Calculated results with some random noise added

Compound, Case, Theory, Remark, (+7/+5) charge transition level above the VBM [eV]
monoclinic hafnium dioxide, nearest-neighbor C(O)–F(O) pair, approximate HSE06, C_O–F_O(+7) has rearranged away from the named sites; C_O–F_O(+7) may not be converged; C_O–F_O(+5) may not be converged, 2.41